Estimated by a model fitted to DFT

Compound; Case; Method; Result
monoclinic hafnia; Na substituting for Hf adjacent to Ta substituting for Hf; ML-predicted hybrid DFT (HSE06); binding energy (positive if they attract) (Na_Hf(-3) + Ta_Hf(+1) → Na_Hf–Ta_Hf(-2)) 0.92 eV
zinc(II) oxide; Zn vacancy defect adjacent to interstitial Ni; ML-predicted hybrid DFT (HSE06); binding energy (positive if they attract) (Fermi level at the conduction band's bottom) 2.56 eV